Estimates, from a fitted model

# ML-estimated C44 [GPa]; ML-estimated shear modulus [gigapascals]; ML-estimated Debye temperature [K]; ML-estimated bulk modulus [gigapascals]
Mg2Te = 16.7 18 251 38
Nb3.01Al0.99 = 25.9 42 277 180
F2 = 1.66 3.5 157 4.0
Ir7Ga = 211 180 371 320
YNi2B2Ir = 98 100 447 210
Ni0.43Hf0.57 = 49.6 52 252 140
Ru0.6Fe0.4 = 165 140 489 250
Ru2Cu = 122 110 443 230